Predictions of a model fitted to DFT

[ML-r2SCAN with HSE06 band edges] Sr₈P₅H [I4̄], native P interstitial (remark: further charges may be stable): (1+/0) defect level above the top of the valence band = 0.71 eV